Crystal	Symmetry	System	Functional	E$_f$ (close antisite pair) [eV]
silver manganese indium telluride AgMnInTe$_3$	Cm	In–Mn antisite pair, charge: 0	ML-r²SCAN	0.1